Output of a DFT surrogate for known or invented materials.

Ca3SiAg2TeO5 in P-1 by ML-r²SCAN => conduction-band Fröhlich electron–phonon coupling constant 1.9
HfLa2O5 in Pmma by ML-r²SCAN => conduction-band Fröhlich electron–phonon coupling constant 2.5
Al2NbCsO6 in R-3m by ML-r²SCAN => conduction-band Fröhlich electron–phonon coupling constant 5
Sr4Th2Cu4SiSe11 in P21 by ML-r2SCAN+rVV10 and r2SCAN => conduction-band Fröhlich electron–phonon coupling constant 1.5